Estimates, from a fitted model

For each compound: ML-estimated elastic stiffness constant C12 [gigapascals]; ML-estimated formation enthalpy per atom [eV/atom]; ML-estimated Debye temperature Θ_D [kelvin]; ML-estimated average atomic volume [Å³]
AgBiO2: 44.8 -0.85 192 17.52
KBa2H3F8: 27.2 -3.03 260 14.00
P7FeNi2: 57 -0.42 648 13.73
Gd3NiPt2: 72 -0.88 201 21.7
Pd2.68Mn1.32: 117 -0.35 306 14.94
Al0.8Co6.32W0.792Ru0.088: 168 -0.09 454 11.58
Ti2GaPO8: 100 -2.83 538 11.78
Sr(HO)2: 29.1 -2.01 337 11.96
zinc dihydride: 19.6 0.04 326 11.14
Si0.88Mn0.12: 53 -0.08 650 14.93
Er2P2O7: 47.2 -3.35 433 12.57
R-3c CdCS3: 40.3 -0.28 239 19.87
Tb2PbBr8: 14.4 -1.81 131 32.1
Br3CsMg: 9.6 -2.00 137 33.1
SrCu0.92Mn0.08F4: 50 -3.12 354 14.07
Mo3P7: 100 -0.52 633 14.66